| crystal | symmetry | case | method | scalar surface stress ½ Tr f (positive if tensile) [N/m] |
|---|---|---|---|---|
| (1 1 0)-oriented orthorhombic BaIrO4 surface | Cmmm, no. 65 | - | ML-r²SCAN | 0.25 |
| (0 1 -1)-oriented triclinic BaAl2(V2O7)2 surface | P-1, no. 2 | - | ML-r²SCAN+U | 0.95 |
| rhombohedral NiSnO3 (nickel stannate) | R-3, no. 148 | (11-20) slab | ML-r²SCAN | 1.67 |
| (1 0 0)-oriented orthorhombic LaGa surface | Cmcm, no. 63 | - | ML-r²SCAN | 0.94 |
| (0001)-oriented hexagonal Nb4Cu6H2C5 surface | P6_3/mcm, no. 193 | - | ML-r²SCAN | 1.11 |
| (1 1 7)-oriented tetragonal Ce2TeSeO5 surface | P4mm, no. 99 | - | ML-r²SCAN | 0.52 |
| (0 0 1)-oriented orthorhombic HfPt3 surface | Pmmn, no. 59 | - | ML-r²SCAN | 2.67 |
| Sc4VTe4 | C2/m | (001) surface | ML-r²SCAN+rVV10 | 0.22 |
| (1 1 0)-oriented cubic Ba11In7 surface | Fm-3m, no. 225 | - | ML-r²SCAN | 0.29 |
| (1 2 3)-oriented orthorhombic Ga5AsS4 surface | Immm, no. 71 | - | ML-r²SCAN | 0.94 |
| (1 2 1)-oriented tetragonal Ag4Se surface | I4/m, no. 87 | - | ML-r²SCAN+rVV10 | 1.39 |
| Sr2TaC3N7 | P21/c | (130) surface | ML-r²SCAN | 0.21 |
| (0 0 1)-oriented monoclinic Ag2Br2Cl surface | C2/m, no. 12 | - | ML-r²SCAN+rVV10 | 0.10 |
| (1 1 0)-oriented tetragonal Ti2GeH surface | I4/mcm, no. 140 | - | ML-r²SCAN | 1.39 |
| Bi2PbSe4 | C2/m | (100) surface | ML-r²SCAN+rVV10 | 0.17 |
| SrNi2Sc9 | P6/mmm | (11-20) surface | ML-r²SCAN | 0.56 |
| SrZn2As2 | P-3m1 | (01-12) surface | ML-r²SCAN+rVV10 | 0.27 |
| (11-20)-oriented rhombohedral Al3Te4 surface | R-3m, no. 166 | - | ML-r²SCAN+rVV10 | 0.56 |
| (1 0 0)-oriented monoclinic SbTe2S6 surface | C2/m, no. 12 | - | ML-r²SCAN+rVV10 | 0.13 |
| Ga2SiSn3Rh6 | P-6c2 | (0001) surface | ML-r²SCAN | 1.42 |
| K4La3Mg4P20 | P42mc | (112) surface | ML-r²SCAN+rVV10 | 0.29 |
| (1 0 0)-oriented monoclinic CsW2O6F surface | C2, no. 5 | - | ML-r²SCAN | 0.23 |
| (1 0 -1)-oriented monoclinic Na2PdO3 surface | C2/m, no. 12 | - | ML-r²SCAN | 0.97 |
| Ta3CrGa2C2 | P3m1 | (20-21) surface | ML-r²SCAN | 2.04 |